Estimates, from a fitted model

Columns: ML-estimated fundamental gap [electronvolts]; ML-estimated volume per atom [Å³]; ML-estimated highest phonon frequency [cm^-1]; ML-estimated bulk modulus [gigapascals]; ML-estimated enthalpy of formation [eV/at.]
TiSeO, 0.51 17.16 581 51 -2.2
KYO2, 6.1 15.93 468 85 -3.1
CaTl2SiS4, 2.6 24.9 533 30.7 -1.1
BaSiTe3, 1.5 35.3 441 23.1 -1.0
La0.9Tb0.1P, 0.43 26.9 276 83 -1.7
CsMgCuSb3F8, 2.4 17.29 528 43.9 -2.3
Nd3W(BrO2)3 (P63/m), 3.3 16.57 733 93 -3.0
Y0.95Sm0.05PdBi (F-43m), 0.09 24.3 170 90 -1.0
Ho3Mg0.49Zn0.01SiS7, 2.7 20.6 535 76 -1.9
Cu0.3Ba0.7B2O4, 3.0 11.99 1623 47.2 -2.7
MnGaCu7Te5 (F-43m), 1.0 21.0 234 63 -0.22
Cu3As0.71Sb0.29S4, 1.2 18.79 365 78 -0.25
BiS0.8Se0.2Cl (Pnma), 1.7 25.7 306 31.6 -0.70
LiRb3Sr2P2O9, 6.6 15.53 1065 55 -2.8
Ba2MgO3, 5.0 17.70 586 81 -2.9
SmS0.2N0.8, 1.4 17.32 400 128 -1.9
RbSnAsS4, 2.2 27.6 408 17.3 -0.66
LiAlS2, 4.8 19.69 466 50 -1.5
BaHgGeTe4, 1.2 35.2 237 23.0 -0.68
Cu2TeS3, 1.3 19.85 366 51 -0.19
Ho1.88Eu0.12CuO4, 1.8 12.27 620 152 -3.0
Cd2Sb3I, 1.1 31.6 181 32.0 -0.18
Cd2As2S5, 2.2 22.5 380 32.3 -0.40
La4InSi0.05SbS8.95, 2.2 24.6 395 55 -1.8